ML-HSE06 gives Li on Hg's site in MgHg3Se4 (space group P-43m) (remark: further charges may be stable) a (-/0) acceptor level below the conduction band of 0.73 eV.
ML-r2SCAN predicts that ZrPd₄Mo₃ (space group P1̄, No. 2) has a ⟨ε2^inter⟩ (800–2500 nm) of 51.2.